Estimates, from a fitted model

For each compound: ML-estimated band-gap energy [electron volts]; ML-estimated thermal conductivity [W/m·K]; ML-estimated modulus of elasticity [gigapascals]
Cd₈B₄.₈₅Au₀.₁₅O₁₅F, 3.22 2.54 90
KLaSiO₄ [P2₁], 6.72 1.98 101
HfTe1.04Se0.96, 0.46 2.92 53
Zn₀.₁₆Cd₀.₈₄Se, 1.80 3.19 46.8
EuAs₂BiO₈, 3.14 2.94 108
Mn₂InNbO₆, 2.45 2.99 167
Na2TcH6, 3.32 2.54 35.8
K₀.₉₇Cs₀.₀₃Pb₂Cl₅, 4.31 0.51 24.3
K₂Ca₃C₃O₉F₂, 6.79 1.89 69
SnTe1.7Se0.3 [P-3m1], 0.42 0.95 40.0
Cs₂Sn₃(BiSe₅)₂, 1.27 0.432 29.0
Zn₀.₅₅Fe₀.₄₅S [P6₃mc], 1.99 4.30 74
Cd₂In₃AgO₇, 2.44 4.36 110
indium(III) chloride, 5.10 1.69 20.0
CeYFe₄O₉, 1.58 4.01 170
NdCuSN [P4/nmm], 1.45 3.63 134